Q: What does ML-r²SCAN+rVV10 with HSE06 band edges give for a tetragonal SrHBr(001)/tetragonal ThOTe(001) junction?
A: The ΔE_v (SrHBr relative to ThOTe) is -1.5 eV.

Task: estimate the ML-r²SCAN+rVV10 result for As₂₁Te₅₅Se₂₄ glass (remark: a learned potential made the glass).
Answer: mass density 5.2 g/cm3